The following values are all machine-learning estimates of the named functional's results, rather than calculations or measurements. Some random noise has been added.

The interfacial segregation energy for an interstitial Ru atom located at the SiGe(110)/Li boundary (remark: an idealized interface), according to ML-r2SCAN, is -0.9 eV.
Result for the first-neighbour pair formed by substitutional Cd on the Hf site and a single C atom replacing O in HfO2 (P21/c), ML-HSE06 level, pair dissociation energy (energy needed to split the neutral pair into isolated neutral defects): 2.4 eV.
ML-HSE06 puts the pairing energy (isolated neutral defects minus neutral pair, positive if bound) for the first-neighbour pair formed by F at an interstitial site and the Cr interstitial in SiGe (F-43m) at about 1.1 eV.
The ML-r2SCAN result for the dopant segregation energy of the PtSn/Si(111) interface with an extra N atom between lattice sites (remark: an idealized interface) is about -1.42 eV.
Next is the interface between Sb(0001) and B-ended aluminium diboride-type ScB2(11-21) containing a sheet density of 1.2e15 B atoms per cm² (remark: this method has passed no lab check, and failed one on pairs that react), where ML-r2SCAN+rVV10 puts the relaxed adhesion energy (work per area to split the interface, minimized over which surface keeps the impurity) at 0.26 J/m².
In this work, the interface segregation energy for Ga on the Si sublattice at an interface site in the W/SiGe(110) stack (remark: an idealized interface) at the ML-r2SCAN level is -0.4 eV.
For the dopant segregation energy for the Co interstitial at the interface between Be and Ge(110) (remark: an idealized interface), the ML-r2SCAN value is -3.2 eV.
Modelling an interface between Ca5Ge3 and Ge(001) containing As substituting for Ge (remark: an idealized interface) with ML-r2SCAN, one finds that the interfacial segregation energy (energy at the preferred interface site, taking the semiconductor interior as zero) is -1.63 eV.
